Formula	Symmetry	Case	Theory	Remark	Result
rhombohedral Ca$_{2}$CoO$_{6}$W	R3	(11$\bar{2}$0) facet	ML-r2SCAN+rVV10	-	surface energy 1.2 J m-2
BaTi4O9	Pmmn	In on Ti's site, in the growth that favours it most	ML-r2SCAN with HSE06 band edges	further charges may be stable	defect formation energy E^f for a mid-gap Fermi level 0.9 eV
Y(0001) coating on quartz-type GeO$_{2}$(0001)	-	-	ML-r2SCAN+rVV10	this method failed a lab check	W$_{sep}$ 4.2 J m-2
InP/In$_{0.3125}$Al$_{0.625}$Ga$_{0.0625}$As heterojunction on a (001) GaAs substrate	-	-	ML-HSE06 with spin–orbit coupling	this method failed a lab check	band offset VBM(first layer) − VBM(second layer) -0.1 eV
tetragonal Cr$_{2}$Fe	I4$_{1}$/amd	neutral vacant iron site ($\mathrm{Va_{Fe}}$), Fe-rich	ML-r²SCAN	-	defect formation enthalpy ΔH$_{f}$ 2.2 eV
cubic Ir	Fm$\bar{3}$m	holmium dissolved at low concentration	ML-r²SCAN	-	E$_{sol}$ relative to the pure solute element -1.0 eV
Cs6TeBr4	R-3c	(11-20) surface	ML-r2SCAN+rVV10	-	surface energy 0.2 J m-2
a-La$_{2}$O$_{3}$–Al$_{2}$O$_{3}$–SiO$_{2}$ (40 mol% La$_{2}$O$_{3}$, 26.7 mol% Al$_{2}$O$_{3}$, 33.3 mol% SiO$_{2}$)	-	-	an ML model of a learned potential	-	mass density 4.7 g/cc